Estimates, from a fitted model

For each compound: ML-estimated bulk modulus [GPa]; ML-estimated Debye temperature Θ_D [K]
B3 F22 Na9 Pb1 Pd1 36.5 311
Cr3Ga2C 172 448
S1 Si1 28.2 334
Al1 K1 O6 Sn2 126 497
N5 V4 252 763
Be1 O1 Ta3 251 354
Ni4SiN4 211 565
Sn0.9Ge0.1O2 214 556
BiSe0.25S0.75O4F (C2/m) 56 282
O1 Re3 352 375
TiFeBi0.69Nd0.31PbO6 107 340
Fe₀.₆₂Mn₀.₃₈ 124 433
Be4 Te1 84 545
NiO0.8Se0.2 156 442
La₀.₇₄₃Fe₁.₀₆Co₂.₉₄Sb₁₂ 91 294
Ru₀.₂₅Rh₀.₇₅As (Pnma, orthorhombic) 176 339